Estimates for ideal, clean interfaces

Task: estimate the surrogate r²SCAN+rVV10 result for RbDyO₂ (101̄4) covered by germanium selenide (001).
Answer: work of separation 0.56 J/m²

Q: What does surrogate r²SCAN+rVV10 give for rock-salt niobium nitride (100) covered by lutetium monosulfide (100)?
A: The work of separation is 1.56 J/m².